Machine-learning estimates, not calculations

{"formula": "diamond cubic silicon", "sg": "#227", "case": "complex of a Mn interstitial and a vanadium interstitial", "xc": "surrogate DFT-HSE06", "remark": "shallow levels aren't counted", "ε(2+/1+) − Ev [eV]": 0.49}
{"formula": "α-quartz silica", "case": "complex of Si-site Ge and Si-site Y (Ge_Si–Y_Si)", "xc": "ML-predicted DFT-HSE06", "remark": "shallow levels aren't counted", "ε(0/1−) − Ev [eV]": 2.09}
{"formula": "MoS2", "sg": "P63/mmc", "case": "P migration by the interstitial mechanism, bulk 2H, charge -1", "xc": "estimated DFT-HSE06", "migration barrier [eV]": 0.98}
{"formula": "monoclinic hafnia", "case": "complex of Hf-site Cd and Hf-site Si (Cd_Hf–Si_Hf)", "xc": "ML-predicted DFT-HSE06", "remark": "shallow levels aren't counted", "ε(1−/2−) − Ev [eV]": 1.39}
{"formula": "diamond-cubic germanium", "sg": "#227", "case": "complex of a K interstitial and an O interstitial (K_i–O_i)", "xc": "ML-estimated DFT-HSE06", "pairing energy for EF at the VBM (energy released on pairing) [eV]": 0.39}
{"formula": "wurtzite gallium nitride", "sg": "#186", "case": "complex of Ga-site Mo and a K interstitial (Mo_Ga–K_i)", "xc": "estimated DFT-HSE06", "remark": "shallow levels aren't counted", "ε(1+/0) − Ev [eV]": 3.06}
{"formula": "HfZrO4", "sg": "Pc", "case": "C on O's site next to K on Zr's site, an ordered alloy", "xc": "ML-estimated DFT-HSE06", "remark": "shallow levels aren't counted", "ε(5+/3+) − Ev [eV]": 1.18}
{"formula": "gallium antimonide-I", "case": "complex of Ga-site Be and a Co interstitial (Be_Ga–Co_i)", "xc": "ML-estimated DFT-HSE06", "pairing energy for neutral pair from neutral constituents (energy released on pairing) [eV]": 1.14}
{"formula": "zinc-blende SiGe", "sg": "#216", "case": "complex of a F interstitial and a K interstitial (F_i–K_i), modeled as an ordered alloy", "xc": "ML-predicted DFT-HSE06", "remark": "shallow levels aren't counted", "ε(2+/0) − Ev [eV]": 0.07}
{"formula": "anatase TiO2", "sg": "I41/amd", "case": "Li on Ti's site next to Mg on Ti's site", "xc": "estimated DFT-HSE06", "pairing energy for EF at the CBM (energy released on pairing) [eV]": -0.58}
{"formula": "wurtzite ZnO", "sg": "P63mc", "case": "Y on Zn's site next to interstitial N", "xc": "ML-DFT-HSE06", "remark": "shallow levels aren't counted", "Ec − ε(1+/0) [eV]": 1.46}
{"formula": "YAG", "sg": "#230", "case": "migration of the As_O–V_O pair, garnet, 1+ charge state", "xc": "ML-predicted DFT-r2SCAN", "migration barrier [eV]": 2.21}
{"formula": "4H-silicon carbide", "case": "complex of Si-site Ti and a Li interstitial (Ti_Si–Li_i)", "xc": "ML-estimated DFT-HSE06", "pairing energy for (Ti_Si–Li_i)¹⁺ from Ti_Si⁰ + Li_i¹⁺ (energy released on pairing) [eV]": 0.48}
{"formula": "cubic diamond (carbon)", "case": "complex of a Mg substitutional and a F interstitial (Mg_C–F_i)", "xc": "surrogate DFT-HSE06", "remark": "shallow levels aren't counted", "ε(2−/3−) − Ev [eV]": 4.91}
{"formula": "magnesium oxide", "sg": "#225", "case": "complex of Mg-site Al and Mg-site Lu (Al_Mg–Lu_Mg)", "xc": "estimated DFT-HSE06", "remark": "shallow levels aren't counted", "ε(2+/1+) − Ev [eV]": 5.97}
{"formula": "indium phosphide", "sg": "#216", "case": "diffusion of interstitial C, zinc-blende, 2- charge state", "xc": "ML-DFT-HSE06", "migration barrier [eV]": 1.35}
{"formula": "bixbyite indium(III) oxide", "sg": "#206", "case": "complex of In-site Ga and an In vacancy (Ga_In–V_In)", "xc": "surrogate DFT-HSE06", "remark": "shallow levels aren't counted", "ε(1+/0) − Ev [eV]": 0.94}
{"formula": "aluminum oxide", "sg": "#12", "case": "diffusion of interstitial Pt, θ-phase, 1+ charge state", "xc": "ML-predicted DFT-r2SCAN", "migration barrier [eV]": 0.56}
{"formula": "beta-gallium(III) oxide", "sg": "#12", "case": "complex of O-site N and a Ni interstitial (N_O–Ni_i)", "xc": "ML-predicted DFT-HSE06", "pairing energy for EF at the CBM (energy released on pairing) [eV]": 0.36}
{"formula": "zircon (ZrSiO4)", "case": "complex of Zr-site Ca and Si-site Ti (Ca_Zr–Ti_Si)", "xc": "ML-DFT-HSE06", "pairing energy for neutral pair from neutral constituents (energy released on pairing) [eV]": 0.28}
{"formula": "lanthana", "sg": "#164", "case": "diffusion of interstitial Zr, hexagonal, 2+ charge state", "xc": "estimated DFT-HSE06", "migration barrier [eV]": 1.49}
{"formula": "monoclinic zirconium dioxide", "sg": "#14", "case": "complex of a Fe interstitial and a Ni interstitial (Fe_i–Ni_i)", "xc": "estimated DFT-HSE06", "pairing energy for (Fe_i–Ni_i)¹⁻ from Fe_i⁰ + Ni_i¹⁻ (energy released on pairing) [eV]": 0.51}
{"formula": "rutile germania", "case": "complex of a Cl interstitial and a N interstitial (Cl_i–N_i)", "xc": "estimated DFT-HSE06", "pairing energy for (Cl_i–N_i)⁴⁺ from Cl_i¹⁺ + N_i³⁺ (energy released on pairing) [eV]": -0.21}
{"formula": "titanium carbide", "sg": "#225", "case": "migration of the Pd_C–V_C pair, rock-salt", "xc": "ML-DFT-r2SCAN", "migration barrier [eV]": 4.27}
{"formula": "wurtzite aluminum nitride", "sg": "#186", "case": "complex of Al-site Nb and Al-site Y (Nb_Al–Y_Al)", "xc": "ML-estimated DFT-HSE06", "pairing energy for (Nb_Al–Y_Al)⁰ from Nb_Al⁰ + Y_Al⁰ (energy released on pairing) [eV]": 0.29}
{"formula": "hafnium silicate", "sg": "#141", "case": "complex of a Ni interstitial and a Si interstitial (Ni_i–Si_i)", "xc": "ML-DFT-HSE06", "pairing energy for (Ni_i–Si_i)⁰ from Ni_i⁰ + Si_i⁰ (energy released on pairing) [eV]": 1.27}
{"formula": "CuAu-I ordered InGaAs2", "case": "complex of Ga-site Be and Ga-site Cu (Be_Ga–Cu_Ga), modeled as an ordered alloy", "xc": "ML-estimated DFT-HSE06", "remark": "shallow levels aren't counted", "ε(1−/2−) − Ev [eV]": 0.27}